crystal & space group & system & method & ionisation energy [eV] \\
\hline
Ag$_{2}$GeHgSe$_{4}$ & I-42m, #121 & (001) surface plane, from the bulk band edges & ML-r2SCAN+rVV10 & 5.1 \\
F$_{3}$O$_{3}$Rb$_{3}$W & R3, #146 & (01-12) surface plane, from the bulk band edges & ML-hybrid DFT (HSE06) & 6.1 \\
Ca2Pd3O8 & R-3m & (0001) surface, from the bulk band edges & ML-DFT (r2SCAN) & 3.4 \\
F$_{6}$HgPt & R-3, #148 & (0001) surface plane, from the bulk band edges & ML-r2SCAN+U & 9.0 \\
Y2NiSnSe6 & Pbcn & (100) surface, from the bulk band edges & ML-r2SCAN+rVV10 & 5.7 \\
Ni2ZrO5 & R-3m & (10-17) surface, from the bulk band edges & ML-hybrid DFT (HSE06) & 6.9 \\
AlLaO$_{6}$Te & P-31c, #163 & (21-31) surface plane, from the bulk band edges & ML-DFT (r2SCAN) & 7.4 \\
BaO$_{3}$Zn$_{2}$ & Cc, #9 & (010) surface plane, from the bulk band edges & ML-DFT (r2SCAN) & 4.7 \\